Neural-network predictions for known or invented materials.

With ML-r2SCAN+rVV10, we obtain for the Pb–Sn antisite pair in Al$_{8}$SnPb$_{7}$ [No. 225] (charge: 0) a formation energy of a pair of neighbouring anti-site defects of -0.1 eV.
With ML-r2SCAN, we obtain for Si and Ni on each other's sites in TcNiSi2 [P4/nmm] (charge: 0) a formation energy of a pair of neighbouring anti-site defects of 2.3 eV.
Calculations on the U–Pt antisite pair in AlPtU [No. 189] (charge: 0) with ML-r2SCAN yield a formation energy of a pair of neighbouring anti-site defects of 3.2 eV.
Calculations on Zn and Rh on each other's sites in Rh7Zn [Im-3m] (charge: 0) with ML-r2SCAN yield a formation energy of a pair of neighbouring anti-site defects of 0.2 eV.
With ML-r2SCAN, we obtain for the Ca–O antisite pair in CaO$_{2}$ [No. 15] (charge: 0) a formation energy of a pair of neighbouring anti-site defects of 6.9 eV.
With ML-r2SCAN, we obtain for the Lu–Cd antisite pair in CdLu$_{2}$O$_{4}$ [No. 227] (charge: 0) a formation energy of a pair of neighbouring anti-site defects of 1.3 eV.
Calculations on the Ag–La antisite pair in In$_{5}$AgLa$_{6}$ [No. 65] (charge: 0) with ML-r2SCAN yield a formation energy of a pair of neighbouring anti-site defects of 1.1 eV.
With ML-r2SCAN, we obtain for the S–K antisite pair in Chevrel-phase Mo$_{6}$KS$_{8}$ (charge: 0) a formation energy of a pair of neighbouring anti-site defects of 4.2 eV.
With ML-r2SCAN, we obtain for the Mo–V antisite pair in TcMo$_{3}$V$_{4}$ [No. 174] (charge: 0) a formation energy of a pair of neighbouring anti-site defects of 0.0 eV.
Calculations on the Sn–Ge antisite pair in Ge$_{3}$SnO$_{8}$ [No. 71] (charge: 0) with ML-r2SCAN yield a formation energy of a pair of neighbouring anti-site defects of -0.1 eV.
Calculations on the Ga–Si antisite pair in GaSi$_{3}$N$_{5}$ [No. 33] (charge: 0) with ML-r2SCAN yield a formation energy of a pair of neighbouring anti-site defects of 0.9 eV.
Calculations on the La–Nb antisite pair in Nb$_{2}$La$_{2}$SeO$_{9}$ [No. 15] (charge: 0) with ML-r2SCAN yield a formation energy of a pair of neighbouring anti-site defects of 2.7 eV.
With ML-r2SCAN, we obtain for As and Cu on each other's sites in MgCu2As2 [P-3m1] (charge: 0) a formation energy of a pair of neighbouring anti-site defects of 1.6 eV.
With ML-r2SCAN+rVV10, we obtain for Dy and Ge on each other's sites in Dy2GeSe6 [C2/m] (charge: 0) a formation energy of a pair of neighbouring anti-site defects of 1.1 eV.
With ML-r2SCAN, we obtain for the Mg–Mo antisite pair in double perovskite MoMgBa$_{2}$O$_{6}$ (charge: 0) a formation energy of a pair of neighbouring anti-site defects of 3.4 eV.
With ML-r2SCAN, we obtain for the Ge–Ni antisite pair in SrSc$_{2}$SiNiGe$_{3}$ [No. 64] (charge: 0) a formation energy of a pair of neighbouring anti-site defects of 1.5 eV.
Calculations on the Ca–Al antisite pair in Mn$_{2}$AlCa$_{2}$ [No. 71] (charge: 0) with ML-r2SCAN yield a formation energy of a pair of neighbouring anti-site defects of 1.8 eV.
Calculations on the Co–Sb antisite pair in Ni$_{2}$Co$_{10}$Fe$_{3}$Sb$_{5}$ [No. 59] (charge: 0) with ML-r2SCAN yield a formation energy of a pair of neighbouring anti-site defects of 1.4 eV.
With ML-r2SCAN, we obtain for a pair of W_Au and Au_W antisite defects in AuN48W23 [P1] (charge: 0) a formation energy of a pair of neighbouring anti-site defects of 1.3 eV.
With ML-r2SCAN, we obtain for the Sc–Mn antisite pair in MnSc [No. 227] (charge: 0) a formation energy of a pair of neighbouring anti-site defects of 1.0 eV.
With ML-r2SCAN, we obtain for Al and Ir on each other's sites in LaAlIr [I41md] (charge: 0) a formation energy of a pair of neighbouring anti-site defects of 1.1 eV.
With ML-r2SCAN, we obtain for In and Ge on each other's sites in In5Ge3 [P-3m1] (charge: 0) a formation energy of a pair of neighbouring anti-site defects of 0.2 eV.
Calculations on Mn and Se on each other's sites in MnSe2 [I4/mcm] (charge: 0) with ML-r2SCAN+rVV10 yield a formation energy of a pair of neighbouring anti-site defects of 3.2 eV.
With ML-r2SCAN, we obtain for the C–Ti antisite pair in TaTiC [No. 92] (charge: 0) a formation energy of a pair of neighbouring anti-site defects of 10.6 eV.
With ML-r2SCAN, we obtain for the Ti–Sr antisite pair in Ti$_{4}$Sr [No. 139] (charge: 0) a formation energy of a pair of neighbouring anti-site defects of 2.5 eV.
With ML-r2SCAN, we obtain for the Al–Fe antisite pair in Al$_{3}$Fe$_{2}$Te$_{2}$ [No. 10] (charge: 0) a formation energy of a pair of neighbouring anti-site defects of 1.5 eV.
With ML-r2SCAN, we obtain for the Al–Au antisite pair in Au$_{2}$CuAl$_{9}$Sr$_{2}$ [No. 1] (charge: 0) a formation energy of a pair of neighbouring anti-site defects of 0.3 eV.
With ML-r2SCAN, we obtain for the Hf–Te antisite pair in Hf$_{4}$TeO$_{10}$ [No. 2] (charge: 0) a formation energy of a pair of neighbouring anti-site defects of 0.8 eV.
Calculations on the Cr–Y antisite pair in Cr$_{3}$Y$_{2}$O$_{12}$ [No. 60] (charge: 0) with ML-r2SCAN yield a formation energy of a pair of neighbouring anti-site defects of 4.3 eV.
Calculations on the Ca–Li antisite pair in CrCa$_{3}$LiO$_{6}$ [No. 167] (charge: 0) with ML-r2SCAN yield a formation energy of a pair of neighbouring anti-site defects of 1.2 eV.
With ML-r2SCAN, we obtain for the B–Al antisite pair in Al$_{2}$Fe$_{3}$B$_{2}$ [No. 65] (charge: 0) a formation energy of a pair of neighbouring anti-site defects of 3.3 eV.